Estimated by a model fitted to DFT

When Tc(0001) covered by fcc Co(100) is calculated with ML-predicted r²SCAN+rVV10, the work of separation is 5.2 J/m².
We ran ML-predicted r²SCAN+rVV10 on Pm-3m RuAl(110) on R-3m PtCoO2(01-12) and found that its work of separation is 3 J/m².
We ran ML-predicted r²SCAN+rVV10 on TiB(101) covered by TiC(100) and found that its work of separation is 3.6 J/m².
We ran ML-predicted r²SCAN+rVV10 on Co2FeAl(111) covered by ZrTe5(010) and found that its work of separation is 1.8 J/m².